Estimates for ideal, clean interfaces

| Compound | Functional | Remark | Result |
|---|---|---|---|
| CaBr<sub>2</sub>(110) deposited on ScPdSb(110) | ML-predicted r2SCAN+rVV10 | - | work of interfacial separation 0.64 J m⁻² |
| Ti(0001) in contact with B-ended MgB<sub>2</sub>(0001) | ML-predicted r2SCAN+rVV10 | this method has passed no lab check, and failed one on pairs that react | work of separation (WoS) 8.05 J m⁻² |
| Cmc21 Bi2GeO5(100) on Pnma Sb2S3(100) | ML-predicted r2SCAN+rVV10 | - | work of interfacial separation 0.31 J m⁻² |
| Rh(111) deposited on BaCu<sub>2</sub>S<sub>2</sub>(001) | ML-predicted r2SCAN+rVV10 | this method failed a lab check: work of separation | work of interfacial separation 2.67 J m⁻² |
| Zn(0001) deposited on ZrTe(10-11) | ML-predicted r2SCAN+rVV10 | - | work of interfacial separation 1.81 J m⁻² |
| BAs(111)B deposited on CuScS<sub>2</sub>(11-20) | ML-predicted r2SCAN+rVV10 | - | work of interfacial separation 1.37 J m⁻² |
| Zn(0001) deposited on PbO(100) | ML-predicted r2SCAN+rVV10 | this method failed a lab check: work of separation | work of interfacial separation 0.41 J m⁻² |
| Fm-3m TaC(100) on Fm-3m InTe(111) | ML-predicted r2SCAN+rVV10 | - | work of interfacial separation 0.97 J m⁻² |